Rough figures, taken from calculations and perturbed at random.

For Mn_i diffusion in bixbyite scandium sesquioxide (Ia-3, 2+ charge state, unpaired electrons: 5), we find the approximate r²SCAN energy barrier for three-dimensional migration to be about 1.35 eV.
The predicted migration energy for two-dimensional diffusion in the (0 0 1) plane for V_O-mediated F_O diffusion in hexagonal lanthanum sesquioxide (P-3m1, 3+ charge state) (remark: The guest and the vacancy have formal charges of one sign, so they may repel, and be kept together only by the definition), using approximate r²SCAN, is about 0.43 eV.
This section concerns Cl_i diffusion in bulk 2H-moly disulfide (P6_3/mmc, 1- charge state) (remark: r2SCAN's barrier changed by -0.26 eV from the smaller supercell to the larger, so it may not be converged in the cell's size), whose migration energy for two-dimensional diffusion in the (0 0 1) plane in approximate r²SCAN is 0.95 eV.
For a system consisting of Fe_i diffusion in hexagonal lanthanum sesquioxide (P-3m1, 3+ charge state, unpaired electrons: 5) (remark: The lowest form's or the saddle's largest moves, in the smaller cell and then in HSE06, add up to over 0.8 Å, so HSE06's value is less sure), the approximate HSE migration energy for two-dimensional diffusion in the (0 0 1) plane is about 1.0 eV.
Method: approximate r²SCAN; property: migration energy for two-dimensional diffusion in the (0 1 0) plane; structure: Sb_i diffusion in ordered ferroelectric hafnium zirconate (Pc, 5+ charge state) (remark: The r2SCAN search in the smaller supercell gave a path whose top lies 0.3 eV above this path's highest saddle in that same cell; In r2SCAN the search met a form with two or more host atoms on other elements' sites, 2.4 eV under the path's top); value: 2.67 eV.
With the approximate HSE functional, the energy barrier for three-dimensional migration for Sc migration by the vacancy mechanism in ZnS (F-43m, zinc-blende, on Zn's site, paired with a vacancy of Zn, charge -1) works out to 1.15 eV.
Method: approximate r²SCAN; property: energy barrier for three-dimensional migration; structure: In migration by the vacancy mechanism in Ir (Fm-3m, fcc, on Ir's site, paired with a vacancy of Ir); value: 2.7 eV.
With exchange and correlation described by approximate HSE, the energy barrier for three-dimensional migration for Zr_i diffusion in zinc-blende boron monoarsenide (F-43m, neutral charge state) is about 2.03 eV.
The entry for Hf_i diffusion in fluorite-type calcium difluoride (Fm-3m, 2+ charge state, unpaired electrons: 2) records the approximate r²SCAN energy barrier for three-dimensional migration as about 2.3 eV.
With approximate r²SCAN, the migration energy for two-dimensional diffusion in the (0 0 1) plane for V_Si-mediated P_Si diffusion in 4H-carborundum (P6_3mc, 1+ charge state) (remark: The program warned of excitonic_instability at the lowest form or on the highest hop, so an electronic state may not be the lowest; At the highest saddle the closed shell isn't the lowest electronic state; If the spin changes on the way, to 2 unpaired electrons, the barrier in r2SCAN could be as low as 5.53 eV; If the spin changes on the way, to 2 unpaired electrons, the barrier in HSE06 could be as low as 6.24 eV) is 6.0 eV.
Based on approximate HSE, the energy barrier for three-dimensional migration for Cl_i diffusion in corundum aluminum(III) oxide (R-3c, 1- charge state) (remark: In r2SCAN a form with the displaced host atom further from the guest, or the host further rearranged, lies up to 0.2 eV below the lowest compact form; The r2SCAN search in 270 sites also met a path whose top is at only about 0.8 eV) is estimated at about 1.22 eV.
Using approximate HSE, we find that the energy barrier for three-dimensional migration for As_i diffusion in anatase titanium(IV) oxide (I4_1/amd, 5+ charge state) is about 1.73 eV.
Approximate r²SCAN energy barrier for three-dimensional migration for Cu migration by the interstitial mechanism in SrTiO3 (I4/mcm, tetragonal, charge +2, unpaired electrons: 1): 1.9 eV.
Approximate r²SCAN puts the energy barrier for three-dimensional migration for C_i diffusion in bixbyite yttrium sesquioxide (Ia-3, 4+ charge state) at about 1.95 eV.
Using approximate HSE, we find that the energy barrier for three-dimensional migration for O_i diffusion in gallium(III) antimonide (GaSb) (neutral charge state) is about 1.27 eV.
With the approximate r²SCAN functional, the energy barrier for three-dimensional migration for Cu migration by the interstitial mechanism in CaF2 (Fm-3m, fluorite-type, charge +1) works out to about 1.40 eV.
Method: approximate HSE; property: migration barrier height along [0 0 1]; structure: Be migration by the interstitial mechanism in GeO2 (P3121, α-quartz, charge +2); value: about 0.72 eV.
